Al0.3125Ga0.6875N/In0.375Ga0.625N on GaN(10−10)
functional: ML-HSE06 + spin-orbit coupling
remark: this method failed a lab check
ΔEc (second layer relative to the first layer): -1.2 eV

junction between Ga0.875Al0.125N and Zn0.625Mg0.375O (substrate: GaN(0001))
functional: ML-HSE06 + spin-orbit coupling
remark: this method failed a lab check
ΔEc (second layer relative to the first layer): 0.0 eV

junction between CdSe0.5625S0.4375 and InAs (substrate: InP(001))
functional: ML-HSE06 + spin-orbit coupling
remark: this method failed a lab check
ΔEc (second layer relative to the first layer): -0.2 eV

junction between Cd0.5625Zn0.4375Se and Zn0.4375Cd0.1875Mg0.375Se0.5625Te0.4375 (substrate: InP(001))
functional: ML-HSE06 + spin-orbit coupling
remark: this method failed a lab check
ΔEc (second layer relative to the first layer): 0.7 eV

junction between In0.125Al0.25Ga0.625P0.125Sb0.875 and In0.375Al0.625As0.5P0.5 (substrate: InAs(001))
functional: ML-HSE06 + spin-orbit coupling
remark: this method failed a lab check
ΔEc (second layer relative to the first layer): -0.2 eV

junction between Sn and Si0.78125Ge0.15625Sn0.0625 (substrate: GaAs(001))
functional: ML-HSE06 + spin-orbit coupling
remark: this method failed a lab check
ΔEc (second layer relative to the first layer): -0.4 eV

junction between GaSb and Zn0.125Cd0.6875Mg0.1875Se (substrate: InAs0.75P0.25(001))
functional: ML-HSE06 + spin-orbit coupling
remark: this method failed a lab check
ΔEc (second layer relative to the first layer): -0.5 eV

In0.875Ga0.125As/In0.25Al0.75As0.25Sb0.75 on CdSe0.375Te0.625(110)
functional: ML-HSE06 + spin-orbit coupling
remark: this method failed a lab check
ΔEc (second layer relative to the first layer): 1.4 eV

junction between InSb0.5P0.5 and InSb0.125P0.875 (substrate: In0.8125Al0.1875As(001))
functional: ML-HSE06 + spin-orbit coupling
remark: this method failed a lab check
ΔEc (second layer relative to the first layer): -0.1 eV

junction between Ga0.75In0.25As and Ga0.3125Al0.6875As (substrate: InP(001))
functional: ML-HSE06 + spin-orbit coupling
remark: this method failed a lab check
ΔEc (second layer relative to the first layer): 0.7 eV

junction between Si0.25Ge0.65625Sn0.09375 and Si0.21875Ge0.71875Sn0.0625 (substrate: Si0.75Ge0.25(001))
functional: ML-HSE06 + spin-orbit coupling
remark: this method failed a lab check
ΔEc (second layer relative to the first layer): 0.0 eV

junction between MgS0.75Se0.0625Te0.1875 and Si0.0625Ge0.8125Sn0.125 (substrate: GaAs(001))
functional: ML-HSE06 + spin-orbit coupling
remark: this method failed a lab check
ΔEc (second layer relative to the first layer): -0.5 eV